{"compound": "SnPd2BaS4 (1 0 0) surface", "space_group": "C2", "method": "ML-DFT-r2SCAN", "surface energy [J/m²]": 0.43}
{"compound": "ordered Mo0.5W0.5O3", "space_group": "Pna21", "system": "H interstitial", "method": "ML-DFT-HSE06", "remark": "further charges may be stable", "transition level above valence band (+1/0) [eV]": 2.89}
{"compound": "a-Ca0.87Zr0.13O1.03N0.07", "method": "ML-r2SCAN with HSE06's shift", "remark": "a learned potential made the glass; this method failed a lab check", "predicted Tauc gap [eV]": 3.84}
{"compound": "Sn3HfO8", "space_group": "Pmn21", "method": "ML-r2SCAN, quasi-harmonic to first order", "mean linear thermal expansion at 300 K by r2SCAN [10⁻⁶/K]": 3.3}
{"compound": "SrO-terminated SrTiO3 (001) (cubic perovskite type)–CuZn (110) interface", "method": "ML-r2SCAN+rVV10", "remark": "this method failed a lab check", "work of separation [J/m²]": 0.81}
{"compound": "CsCeMnTe3", "space_group": "Pna21", "method": "ML-DFT-r2SCAN", "electronic permittivity by r2SCAN": 5.80}
{"compound": "In0.1875Al0.75Ga0.0625As/In0.6875Al0.3125As0.75Sb0.25 on In0.75Al0.25As(001)", "method": "ML-HSE06 with spin–orbit coupling", "remark": "this method failed a lab check", "hole barrier from the first layer into the second [eV]": -0.39}
{"compound": "Cr3Ta2B4", "space_group": "Immm", "method": "ML-DFT-PBEsol", "predicted band gap [eV]": 0.00}
{"compound": "Ti2ScSb (2 0 1) surface", "space_group": "P42/mmc", "method": "ML-DFT-PBEsol", "work function [eV]": 3.60}
{"compound": "AgNaSiF6", "space_group": "P212121", "method": "ML-DFT-r2SCAN", "mean electron mass [electron masses]": 0.64}
{"compound": "TaHg2CuTe4", "space_group": "Cm", "system": "300 K", "method": "ML-DFT-r2SCAN", "isotopically pure lattice thermal conductivity [W/(m K)]": 0.54}
{"compound": "GaSc3Te6", "space_group": "Cmc21", "system": "Co-for-Sc substitution", "method": "ML-r2SCAN+rVV10 with HSE06 band edges", "remark": "further charges may be stable", "transition level above valence band (0/-1) [eV]": 0.12}
{"compound": "BeCN2", "space_group": "I-42d", "system": "Mg on Be's site", "method": "ML-DFT-HSE06", "remark": "further charges may be stable", "transition level above valence band (0/-1) [eV]": 4.99}
{"compound": "ordered BaSe0.8S0.2", "space_group": "Immm", "system": "P-for-S substitution", "method": "ML-DFT-HSE06", "remark": "further charges may be stable", "transition level above valence band (0/-1) [eV]": 1.39}
{"compound": "Nb2CS2–1L h-BN interface", "method": "ML-r2SCAN+rVV10", "unrelaxed work of separation [J/m²]": 0.30}
{"compound": "Mg2RuH6", "space_group": "Fm-3m", "system": "(111) surface", "method": "ML-r2SCAN+rVV10", "ionization potential [eV]": 5.57}